Neural-network predictions for materials that may not exist:

[ML-r2SCAN+rVV10] bilayer CdAlCl4 (remark: this method failed a lab check): separation energy per unit area = 0.165 J m-2
[ML-r2SCAN+rVV10] double-layer CdCl2 (remark: this method failed a lab check): separation energy per unit area = 0.181 J m-2
[ML-r2SCAN+rVV10] double-layer HfGeTe3 (remark: this method failed a lab check): separation energy per unit area = 0.305 J m-2
[ML-r2SCAN+rVV10] double-layer Cu2Se5 (remark: this method failed a lab check): separation energy per unit area = 0.411 J m-2
[ML-r2SCAN+rVV10] double-layer HgSe (remark: this method failed a lab check): separation energy per unit area = 0.361 J m-2
[ML-r2SCAN+rVV10] double-layer PdSeO (remark: this method failed a lab check): separation energy per unit area = 0.444 J m-2
[ML-r2SCAN+rVV10] bilayer Zn2In2S5 (remark: this method failed a lab check): separation energy per unit area = 0.521 J m-2
[ML-r2SCAN+rVV10] double-layer BaCFTeCl(H2O) (remark: this method failed a lab check): separation energy per unit area = 0.441 J m-2
[ML-r2SCAN+rVV10] double-layer TaOsSe4 (remark: this method failed a lab check): separation energy per unit area = 0.356 J m-2
[ML-r2SCAN+rVV10] bilayer CoSe (remark: this method failed a lab check): separation energy per unit area = 0.380 J m-2
[ML-r2SCAN+rVV10] double-layer FePS3 (remark: this method failed a lab check): separation energy per unit area = 0.269 J m-2
[ML-r2SCAN+rVV10] bilayer TaSe2Cl2 (remark: this method failed a lab check): separation energy per unit area = 0.234 J m-2
[ML-r2SCAN+rVV10] bilayer Pb2Bi2S5 (remark: this method failed a lab check): separation energy per unit area = 0.286 J m-2
[ML-r2SCAN+rVV10] double-layer Ga5AlI2 (remark: this method failed a lab check): separation energy per unit area = 0.268 J m-2
[ML-r2SCAN+rVV10] double-layer MnTa2F12 (remark: this method failed a lab check): separation energy per unit area = 0.298 J m-2
[ML-r2SCAN+rVV10] double-layer TaSe2 (remark: this method failed a lab check): separation energy per unit area = 0.359 J m-2
[ML-r2SCAN+rVV10] double-layer MnPS3 (remark: this method failed a lab check): separation energy per unit area = 0.247 J m-2
[ML-r2SCAN+rVV10] double-layer TaMoS4 (remark: this method failed a lab check): separation energy per unit area = 0.376 J m-2
[ML-r2SCAN+rVV10] double-layer CrFeS2 (remark: this method failed a lab check): separation energy per unit area = 0.355 J m-2
[ML-r2SCAN+rVV10] double-layer CuSCl (remark: this method failed a lab check): separation energy per unit area = 0.308 J m-2
[ML-r2SCAN+rVV10] double-layer LiPO2 (remark: this method failed a lab check): separation energy per unit area = 0.264 J m-2
[ML-r2SCAN+rVV10] double-layer KSeH (remark: this method failed a lab check): separation energy per unit area = 0.251 J m-2
[ML-r2SCAN+rVV10] bilayer InO(OH) (remark: this method failed a lab check): separation energy per unit area = 0.686 J m-2
[ML-r2SCAN+rVV10] bilayer NiTc2 (remark: this method failed a lab check): separation energy per unit area = 0.393 J m-2